These calculated values have been blurred a little, so none is exact

When N on O's site next to Si on Hf's site in m-HfO2 is calculated with approximate HSE06 (remark: some electrons of N_O–Si_Hf(-2) may be the host's own; some electrons of N_O–Si_Hf(-3) may be the host's own), the E(-2/-3) − E_VBM is 5.22 eV.